- Sc2InS3 [No. 71]: ML-r2SCAN+rVV10 R(550 nm) 29.0 %
- Sc2PdHg3 [Fmmm]: ML-r2SCAN R(550 nm) 49.7 %